Calculated results with some random noise added

approximate HSE06 run on alpha-Al₂O₃, complex of a F-on-O substitution and a Zr-on-Al substitution finished: binding energy of the complex (F_O[+] + Zr_Al[-] ⇌ (F_O-Zr_Al)[0], > 0 is attractive) = 0.98 eV
approximate HSE06 run on gallium arsenide (GaAs), complex of an As-on-Ga antisite and a Te-on-As substitution finished: binding energy of the complex (E_F at the CBM, > 0 is attractive) = 0.3 eV
approximate HSE06 run on α-quartz SiO₂, complex of a B-on-Si substitution and a F-on-O substitution (remark: B_Si–F_O(-2) has rearranged away from the named sites) finished: binding energy of the complex (B_Si[-] + F_O[-] ⇌ (B_Si-F_O)[2-], > 0 is attractive) = -0.98 eV
approximate HSE06 run on gallium nitride (GaN), complex of an O-on-N substitution and a Si-on-Ga substitution finished: binding energy of the complex (neutral pair from neutral constituents, > 0 is attractive) = -0.64 eV
approximate HSE06 run on hafnium oxide (HfO₂) (space group #29), complex of a C-on-O substitution and an Y-on-Hf substitution finished: binding energy of the complex (neutral pair from neutral constituents, > 0 is attractive) = 2.56 eV
approximate HSE06 run on 4H-SiC, complex of a B-on-C substitution and a Cl-on-C substitution finished: binding energy of the complex (neutral pair from neutral constituents, > 0 is attractive) = 3.18 eV
approximate HSE06 run on ordered Hf₀.₅Zr₀.₅O₂ (space group #7), complex of a La-on-Zr substitution and a Si-on-Hf substitution, ordered alloy (remark: the host may rearrange around La_Zr–Si_Hf(+1)) finished: binding energy of the complex (La_Zr[0] + Si_Hf[+] ⇌ (La_Zr-Si_Hf)[+], > 0 is attractive) = 0.87 eV
approximate HSE06 run on Si, complex of a substitutional Ge atom and the N interstitial finished: binding energy of the complex (Ge_Si[0] + Nᵢ[0] ⇌ (Ge_Si-Nᵢ)[0], > 0 is attractive) = -0.12 eV